# ML estimates for possibly hypothetical materials

crystal	method	remark	formation energy per atom (ΔE_f) [eV per atom]
amorphous Sb77Ta23 oxynitride with 35% N	ML-DFT (r2SCAN)	a learned potential made the glass	-1.42
amorphous Si53Y29Ta18 oxide	ML-DFT (r2SCAN)	a learned potential made the glass	-3.17
amorphous aluminum germanium lanthanum oxynitride (Al0.54Ge0.32La0.14O0.883N0.518)	ML-DFT (r2SCAN)	a learned potential made the glass	-2.21
a-Ti0.37Si0.36Sc0.27O1.86	ML-DFT (r2SCAN)	a learned potential made the glass	-3.13
amorphous aluminum silicon scandium oxynitride (Al0.45Si0.44Sc0.11O1.106N0.409)	ML-DFT (r2SCAN)	a learned potential made the glass	-2.53
a-Te0.71As0.14Sb0.09Ge0.06	ML-r2SCAN+D3	a learned potential made the glass	0.08
amorphous Se71Ta29 oxide	ML-DFT (r2SCAN)	a learned potential made the glass	-1.92
a-Te0.42Se0.37Si0.12Ga0.09	ML-r2SCAN+D3	a learned potential made the glass	-0.16
a-Te0.52Ge0.3Si0.13Ga0.05	ML-r2SCAN+D3	a learned potential made the glass	0.03
a-Te0.51Se0.27As0.18Ge0.04	ML-r2SCAN+D3	a learned potential made the glass	0.06
amorphous Al69Mg22La9 oxynitride with 19% N	ML-DFT (r2SCAN)	a learned potential made the glass	-2.71
a-Mg0.47Si0.37Al0.08La0.08O1.45	ML-DFT (r2SCAN)	a learned potential made the glass	-3.04
a-Al0.81Si0.14Ti0.05O1.59	ML-DFT (r2SCAN)	a learned potential made the glass	-3.09
a-Y0.41Al0.25Si0.2Sr0.14O1.53	ML-DFT (r2SCAN)	a learned potential made the glass	-3.41
amorphous silicon scandium lanthanum oxynitride (Si0.68Sc0.2La0.12O1.293N0.365)	ML-DFT (r2SCAN)	a learned potential made the glass	-2.71
a-Al0.62Te0.38O1.69	ML-DFT (r2SCAN)	a learned potential made the glass	-2.42
silicon titanium yttrium oxide glass (Si0.77Ti0.14Y0.09O1.955)	ML-DFT (r2SCAN)	a learned potential made the glass	-3.02
a-Se0.66Si0.23As0.11	ML-r2SCAN+D3	a learned potential made the glass	-0.28
a-Se0.63As0.19Si0.1Ge0.08	ML-r2SCAN+D3	a learned potential made the glass	-0.17
amorphous silicon aluminum titanium oxynitride (Si0.61Al0.33Ti0.06O1.404N0.288)	ML-DFT (r2SCAN)	a learned potential made the glass	-2.62
a-Ge0.46Te0.26Ga0.19Si0.09	ML-r2SCAN+D3	a learned potential made the glass	-0.08
amorphous Ge14Ga16S58Se12	ML-r2SCAN+D3	a learned potential made the glass	-0.34
a-S0.54As0.21Si0.18Ge0.07	ML-r2SCAN+D3	a learned potential made the glass	-0.36
a-Ge0.84Sr0.16O1.84	ML-DFT (r2SCAN)	a learned potential made the glass	-2.26